These notes report only estimates from a machine-learned model of what the named methods would give, not calculations or measurements. Some random noise has been added.

For the neutral-interstitial binding energy for interstitial boron added to the vacancy-centred Be4V cluster in diamond-cubic Ge (Fd-3m), the ML-estimated HSE06 hybrid DFT value is 1.88 eV.
We report the ML-estimated HSE06 hybrid DFT total binding energy (energy released on assembling the neutral cluster from isolated neutral defects) for the TeC2V complex in α-germanium as 2.9 eV.
Density functional theory with ML-estimated HSE06 hybrid DFT puts the binding energy E$_{b}$ for neutral defects (positive means attraction) for the cadmium–indium complex ($\mathrm{Cd_{Si}}$–$\mathrm{In_{Si}}$) in diamond cubic Si (Fd$\bar{3}$m, no. 227) at about 0.74 eV.
The ML-estimated HSE06 hybrid DFT result for the pair binding energy (neutral defects, isolated defects minus complex) of a pair made of a platinum interstitial and a nitrogen-for-germanium substitution in zinc-blende SiGe (ordered mixed crystal) is 1.56 eV.
This section concerns diamond-cubic Ge (Fd-3m) containing an interstitial chromium atom attached to a monovacancy with four C substituted in its first shell, whose neutral-interstitial binding energy in ML-estimated HSE06 hybrid DFT is 3.8 eV.
This section concerns a monovacancy with two B and two P substituted in its first shell in diamond-cubic Ge (Fd-3m), whose total binding energy (neutral cluster relative to all its separate neutral parts, positive if bound) in ML-estimated HSE06 hybrid DFT is 3.13 eV.
ML-estimated HSE06 hybrid DFT predicts the stepwise interstitial binding energy for interstitial silver trapped by a complex of one vacancy and four Zn on adjoining lattice sites in diamond cubic Si (Fd-3m, #227) (remark: all defects neutral) to be 2.8 eV.
Turning to a cluster of two Ga substituted next to a vacancy in α-germanium with one manganese atom in an interstitial position attached (remark: all defects neutral), the ML-estimated HSE06 hybrid DFT incremental interstitial binding energy amounts to about 3.0 eV.
ML-estimated HSE06 hybrid DFT puts the total neutral-cluster binding energy for a vacancy whose nearest neighbours include one B and two As in diamond-cubic Ge (Fd-3m) at 3.5 eV.
Within ML-estimated HSE06 hybrid DFT, the pair binding energy (isolated defects minus complex) for neutral pair from neutral constituents for the (Nb_Si–Ga_Si) defect complex in Si-I comes to 1.08 eV.
For the Pt_{Si}-Zn_{i} complex in zinc-blende GeSi (chemically ordered alloy), the ML-estimated HSE06 hybrid DFT association energy for neutral pair from neutral constituents (positive if bound) is 1.9 eV.
For the capture energy (drop in energy on adding one neutral interstitial to the neutral cluster) of interstitial oxygen held at a vacancy decorated with one Bi on adjacent substitutional sites in diamond cubic Si (Fd-3m), ML-estimated HSE06 hybrid DFT yields 2.08 eV.
Turning to the Cu_i defect added to the Be2V complex in Ge, the ML-estimated HSE06 hybrid DFT attachment energy (one extra neutral interstitial joining a neutral cluster, positive if bound) amounts to 2.6 eV.
With the ML-estimated HSE06 hybrid DFT functional, the total association energy (energy released when the vacancy and all dopants come together, all species neutral) for a single InAs2V defect in Si works out to about 5.5 eV.
Our ML-estimated HSE06 hybrid DFT estimate of the incremental binding energy (separate cluster and interstitial minus the combined complex, all neutral) for a single aluminum interstitial added to a complex of one vacancy and one Ge on adjoining lattice sites in elemental silicon-I is 6.2 eV.
The binding energy (energy released on pairing) for neutral defects obtained with ML-estimated HSE06 hybrid DFT for the Nb interstitial neighboring a substitutional Nb atom (Nb_i–Nb_Ge) in Ge is 1.83 eV.
If you need the pairing energy for neutral pair from neutral constituents (energy released on pairing) for Nb substituting for Si neighboring Sc substituting for Ge (NbSi–ScGe) in zincblende Si$_{0.5}$Ge$_{0.5}$ (ordered alloy structure), ML-estimated HSE06 hybrid DFT gives 3.2 eV.
In the case of Ru on Si's site next to Sb on Ge's site in zinc-blende SiGe (F-43m, an ordered alloy), the binding energy (energy released on pairing) for neutral defects from ML-estimated HSE06 hybrid DFT is 1.19 eV.
